These calculated values have been blurred a little, so none is exact

Crystal & Space group & Case & Functional & Remark & Result \\
\hline
baddeleyite-type HfO2 & - & nearest-neighbor pair of a Si atom occupying a Hf site and substitutional Sc on the Hf sublattice & approximate HSE06 & some electrons of Sc_Hf–Si_Hf(-3) may be the host's own & -2/-3 charge-state transition energy above the VBM 5.3 eV \\
α-GaN & - & complex of arsenic at a nitrogen site and substitutional carbon on the nitrogen sublattice & approximate HSE06 & - & position of the +2/+1 level above the VBM 0.1 eV \\
HfZrO4 & Pc & complex of a single Ti atom replacing Hf and the Al-on-Hf substitution at nearest-neighbour separation, an ordered alloy & approximate HSE06 & Al_Hf–Ti_Hf(+1) can rearrange into a lower defect; Al_Hf–Ti_Hf can rearrange into a lower defect; the host may rearrange around Al_Hf–Ti_Hf(+1) & energy of the +1/0 transition above the valence band top 0.6 eV \\